Throughout this document, values are a machine-learned model's estimates of what the named functional would produce, not calculations or measurements. Some random noise has been added.

The entry for the vacancy-centred Zn2Te2V cluster in Si (Fd-3m) records the surrogate HSE06 total binding energy (energy released on assembling the neutral cluster from isolated neutral defects) as 9.86 eV.
The short answer is that the surrogate HSE06 binding energy for interstitial vanadium in the first coordination shell of an extra Li atom between lattice sites in SiGe (remark: all defects neutral) is 0.8 eV.
For the work of separation for Ni2Si(210) (Co2Si structure) coated with NiAl(110), with 9.7 atoms/nm² of Ti at the boundary (remark: this method has passed no lab check, and failed one on pairs that react), the surrogate r2SCAN+rVV10 value is 3.88 J/m2.
With surrogate r2SCAN, the interfacial dopant segregation energy for substitutional N at the interface of Si(110) with an overlayer of Yb (remark: an idealized interface) is -3.03 eV.
Next is the first-neighbour pair formed by an extra Sc atom on the monolayer and one As atom in place of a host Se atom in monolayer WSe2, where surrogate HSE06 puts the association energy (energy released on pairing, with all species neutral) at 2.4 eV.
Estimated neutral binding energy (referenced to the two isolated neutral defects, positive if pairing is favoured) for Te at a site normally held by Se directly beside a single Br atom replacing Se in monolayer MoSe2 (surrogate HSE06): 0.6 eV.
System: the In_Ge substitutional defect at the junction of Re (hcp) and Ge(110) (remark: an idealized interface); functional: surrogate r2SCAN; interfacial segregation energy: about -1.1 eV.
